Surrogate-model predictions for real and hypothetical materials:

| Formula | Space group | System | Theory | Remark | Result |
|---|---|---|---|---|---|
| HfSc on top of a-ZrO$_2$ | - | - | ML-DFT (r2SCAN) | a learned potential made the glass | unrelaxed work of separation 4.75 J m⁻² |
| Hf(0001) on AlPO4(10−12) (berlinite structure) | - | - | ML-r²SCAN+rVV10 | this method failed a lab check | work of separation W$_{sep}$ 1.83 J m⁻² |
| monoclinic LiAgZn4Al2O8 | P21/c | (101) surface | ML-DFT (r2SCAN) | - | surface formation energy 0.99 J m⁻² |
| monoclinic K$_2$NaLiCdPo$_3$ | Cm | - | ML-r²SCAN+rVV10 | - | predicted bandgap energy 1.27 eV |
| a-Ga$_{34}$As$_{26}$Si$_{25}$S$_{15}$ | - | - | ML-hybrid DFT (HSE06) | a learned potential made the glass | predicted band gap excluding tail states 2.09 eV |
| a-Fe$_2$O$_3$/InP heterojunction | - | - | ML-r²SCAN with hybrid band edges | a learned potential made the glass; this method failed a lab check | conduction-band offset ΔE$_c$ (Fe$_2$O$_3$ relative to InP) 1.51 eV |
| orthorhombic CsCdCl$_3$ (cesium cadmium trichloride) | Pnma | - | ML-r²SCAN+rVV10 | - | m$_h$ 3.5 m_0 |
| monoclinic BaBi$_2$B$_4$O$_{10}$ | P2$_1$/c | Zr substitutional on Bi (Zr$_{Bi}$) | ML-r²SCAN with HSE06 band edges | further charges may be stable | (+1/0) thermodynamic transition level above the valence band edge 3.55 eV |